Output of a DFT surrogate for known or invented materials (not calculations).

With ML-PBEsol, we obtain for a (101) slab of YZr2Nb3B3Rh6 in Cmcm, #63 a surface formation energy of 2.30 J m⁻².
Calculations on a (111) slab of Ti2CaO5 in Pbam, #55 with ML-r²SCAN yield an E_vac − E_VBM of 6.42 eV.
Calculations on the Sm/c-BN(001) contact with ML-r²SCAN yield an interfacial energy γ of 1.49 J m⁻².
Calculations on Rh5CuIn2Ti5Sc in Pnma, #62 with ML-r²SCAN yield a formation energy of -0.67 eV/atom.
Calculations on a-La54S46 (at.%) with ML-r2SCAN with HSE06's shift (remark: a learned potential made the glass; this method failed a lab check) yield a predicted Tauc bandgap E_g of 2.81 eV.
With ML-r2SCAN+rVV10, we obtain for TiNa4Se4 in I-42m, #121 (remark: without LO-TO splitting) a highest optical phonon frequency at Γ of 333 1/cm.
With ML-HSE06, we obtain for ZnHg2MnTe4 in I-42m, #121 a predicted band gap E_g of 1.14 eV.
Calculations on Pd3Re2FeAl2 in P4/nmm, #129 with ML-r²SCAN yield a bulk modulus B of 209 GPa.
With ML-HSE06+SOC, we obtain for the InAs1−xPx (x = 0.3125)/AlAs1−xSbx (x = 0.75) heterojunction on In0.375Al0.625As(001) (remark: this method failed a lab check) a VBO (InAs0.6875P0.3125 − AlAs0.25Sb0.75) of -0.30 eV.
Calculations on Nb6C5O2 in R-3m with ML-r²SCAN yield a predicted band gap E_g of 0.00 eV.
With an ML model of the study of adsorption in HSE06+D4 (starting from r2SCAN's structures), we obtain for a (015) slab of HgAg5Ti in Pmma, #51 an oxygen adsorption energy E_ads at the HSE06-D4 level of -1.44 eV.
With ML-r²SCAN, we obtain for MgCa2S3 in Immm, #71 a static ε_r of 15.9.